Surrogate-model predictions

{"compound": "zinc-blende GaAs", "space_group": "F-43m", "system": "In_Ga-Zr_Ga complex", "method": "ML-predicted HSE06", "binding energy of the pair in charge state +1 [eV]": 0}
{"compound": "monoclinic HfO2", "space_group": "P21/c", "system": "Ag on the Hf site next to La substituting for Hf", "method": "ML-estimated HSE06", "binding energy when E_F lies at mid-gap [eV]": -0.28}
{"compound": "InGaZnO4", "space_group": "P2/m", "system": "complex of a Ga atom occupying a Zn site and a Se_O substitution, an ordered alloy", "method": "ML-HSE06", "remark": "shallow levels aren't counted", "ε(+3/+1) above the valence band maximum [eV]": 0.35}
{"compound": "β-Si3N4", "system": "Lu-on-Si substitution immediately neighbouring a vacancy left by a missing Si atom", "method": "estimated HSE06", "association energy for Lu_Si(-1) + v_Si(0) → Lu_Si–v_Si(-1) [eV]": 1.91}
{"compound": "HfZrO4", "space_group": "Pc", "system": "Mg substituting for Zr with Si at a site normally held by Hf as its nearest neighbour, an ordered alloy", "method": "estimated HSE06", "binding energy (positive if they attract) (Mg_Zr(0) + Si_Hf(+1) → Mg_Zr–Si_Hf(+1)) [eV]": 1.16}
{"compound": "SnO", "space_group": "P4/nmm", "system": "migration of interstitial La, tetragonal, charge +3", "method": "estimated r2SCAN", "migration energy [eV]": 1.24}
{"compound": "ZrO2", "system": "interstitial Mo with charge +6, monoclinic", "method": "surrogate HSE06", "migration barrier [eV]": 2.21}
{"compound": "4H-SiC", "system": "Fe at an interstitial site and a single C interstitial on neighbouring sites", "method": "ML-HSE06", "pair binding energy (C_i(0) + Fe_i(+1) → C_i–Fe_i(+1)) [eV]": 1.76}